Estimates, from a fitted model

Columns: ML-estimated bulk modulus B [GPa]; ML-estimated shear modulus [gigapascals]; ML-estimated Debye temperature [K]; ML-estimated point of fusion [K]; ML-estimated formation enthalpy [eV/at.]
Sn₂CS: 49.9 26 222 935 -0.03
CoSe₃: 84 56 328 1091 -0.34
Zr₂Rh₁₂N₇: 261 90 376 1642 -0.23
Hf₃Co₃O: 194 76 302 1852 -1.03
Ni₂CrIn: 143 44 262 1471 -0.11
DyFeSiO₅: 154 73 534 1753 -2.97
TaAl₂NbO₈: 189 90 585 1987 -3.22
Na₂PGeO₅: 63 35 477 1272 -2.37